Machine-learning estimates, not calculations

compound, space group, case, method, remark, result
Si (elemental silicon), -, nearest-neighbor Sn_Si–Ag_Si pair, ML-DFT-HSE06, -, binding energy of the complex for Fermi level in the middle of the gap (energy released on pairing) 0.29 eV
3C-carborundum, "F4̄3m, no. 216", "diffusion of the Mo_C-V_C complex, triply positive", estimated DFT-r2SCAN, -, migration barrier 5.9 eV
bixbyite In2O3, Ia-3, Mg on In's site next to interstitial Co, surrogate DFT-HSE06, shallow levels aren't counted, donor level (+/0) above Ev 2.52 eV
HfO2, Pca21, Ta on Hf's site next to interstitial Fe, ML-DFT-HSE06, shallow levels aren't counted, transition level (-/3-) above Ev 5.21 eV